Approximate values from a learned model for known or invented materials:

BiSr2O2(AsO4) (space group Pnma), at 300 K
functional: ML-r²SCAN
median speed (heat carriers): 2.04 km/s

Ce2Y3H4N4Cl5 (space group P-1, #2), calculated at 300 K
functional: ML-r²SCAN+rVV10
median speed (heat carriers): 2.26 km/s

ZnGaAlS4 (space group I-4, #82), calculated at 300 K
functional: ML-r²SCAN
median speed (heat carriers): 3.01 km/s

Hf2SiO6 (space group P-1), at 300 K
functional: ML-r²SCAN
median speed (heat carriers): 2.92 km/s

Pa3VSi4Ni2O20 (space group P-1), at 300 K
functional: ML-r²SCAN+U
median speed (heat carriers): 2.79 km/s

Ac2Mo2AuIO7F6 (space group C2/m), at 300 K
functional: ML-r²SCAN
median speed (heat carriers): 1.70 km/s

FrMgAlF6 (space group Imma), at 300 K
functional: ML-r²SCAN
median speed (heat carriers): 2.23 km/s

PrSeCl (space group P4/nmm, #129), calculated at 300 K
functional: ML-r²SCAN
median speed (heat carriers): 2.20 km/s